Estimates, from a fitted model

compound | ML-estimated atomic volume [Å³]
potassium dysprosium bromide (K₃Dy₂Br₉) (R3̄c): 33.9
CsMo6S8: 20.7
K2NbO4: 17.82
AgSeIO₇: 14.14
Ca₂NiSb₂F₁₂: 14.24
sodium rubidium fluoride (Na₂RbF₄): 15.92
barium iron platinum oxide (Ba₂FePtO₆): 13.66
BeInH₅COF₄ (C2/c): 10.72